Surrogate-model predictions

Task: estimate the surrogate r2SCAN+rVV10 result for Fm-3m ScSe(100) on P63mc MgTe(10-10) (remark: this method failed a lab check: work of separation).
Answer: work of separation 0.5 J/m²

Q: What does surrogate r2SCAN+rVV10 give for CoAl(100) deposited on BaNbO3(100)?
A: The work of separation is 4.76 J/m².

Q: What does surrogate r2SCAN+rVV10 give for NdZn(111) deposited on TiPtSn(100) (remark: this method failed a lab check: work of separation)?
A: The work of separation is 2.66 J/m².

Q: What does surrogate r2SCAN+rVV10 give for In(101) deposited on Ba3MgNb2O9(0001) (remark: this method failed a lab check: work of separation)?
A: The work of separation is 1.02 J/m².

Q: What does surrogate r2SCAN+rVV10 give for Mo3Si(110) deposited on Co2Si(100)?
A: The work of separation is 5.46 J/m².

Q: What does surrogate r2SCAN+rVV10 give for I4/mcm CuAl2(211) on Cmcm CaAg(010)?
A: The work of separation is 1.75 J/m².

Q: What does surrogate r2SCAN+rVV10 give for BaO2(001) deposited on BaSe3(001)?
A: The work of separation is 0.29 J/m².

Q: What does surrogate r2SCAN+rVV10 give for WS2(0001) deposited on ZnGeAs2(101)?
A: The work of separation is 0.22 J/m².

Q: What does surrogate r2SCAN+rVV10 give for Fm-3m Co2MnGa(110) on Im-3m Na(100)?
A: The work of separation is 1.28 J/m².

Q: What does surrogate r2SCAN+rVV10 give for Pt3Te4(0001) deposited on K2SnCl6(100) (remark: this method failed a lab check: work of separation)?
A: The work of separation is 0.16 J/m².

Task: estimate the surrogate r2SCAN+rVV10 result for monoclinic MoO2(10-1) deposited on NbSb2(10-1).
Answer: work of separation 1.08 J/m²

Q: What does surrogate r2SCAN+rVV10 give for PtS(101) deposited on rhombohedral LaAlO3(01-12)?
A: The work of separation is 0.88 J/m².

Task: estimate the surrogate r2SCAN+rVV10 result for Sc2O2S(0001) deposited on cubic C(110).
Answer: work of separation 1.41 J/m²

Task: estimate the surrogate r2SCAN+rVV10 result for Pt3Ge2(001) deposited on ZrS2(0001) (remark: this method failed a lab check: work of separation).
Answer: work of separation 0.37 J/m²

Q: What does surrogate r2SCAN+rVV10 give for Pm-3m TaIr3(110) on Pm-3m K3OI(110) (remark: this method failed a lab check: work of separation)?
A: The work of separation is 0.63 J/m².

Q: What does surrogate r2SCAN+rVV10 give for NdScO3(100) deposited on Bi2In4S9(001)?
A: The work of separation is 1.18 J/m².

Task: estimate the surrogate r2SCAN+rVV10 result for P63/mmc Cr2AlC(10-10) on P63/mmc Tc(10-11).
Answer: work of separation 3.51 J/m²

Task: estimate the surrogate r2SCAN+rVV10 result for Rh(111) on InTaO4(010) (wolframite structure) (remark: this method failed a lab check: a work of adhesion's change between two substrates).
Answer: work of separation 1.54 J/m²

Task: estimate the surrogate r2SCAN+rVV10 result for Ta2Si(112) deposited on NiSi2(111).
Answer: work of separation 3.61 J/m²

Q: What does surrogate r2SCAN+rVV10 give for Zr5Al3C(10-10) deposited on NdGa2(10-11)?
A: The work of separation is 2.51 J/m².

Task: estimate the surrogate r2SCAN+rVV10 result for Nb(111) deposited on ZrGeTe4(010) (remark: this method failed a lab check: work of separation).
Answer: work of separation 2.5 J/m²

Q: What does surrogate r2SCAN+rVV10 give for MgPSe3(0001) deposited on cubic GaN(111)A?
A: The work of separation is 1.2 J/m².

Q: What does surrogate r2SCAN+rVV10 give for Sb2S3(100) deposited on YF3(010)?
A: The work of separation is 0.29 J/m².

Task: estimate the surrogate r2SCAN+rVV10 result for NbRh3(100) deposited on CdGeAs2(101) (remark: this method failed a lab check: work of separation).
Answer: work of separation 2.86 J/m²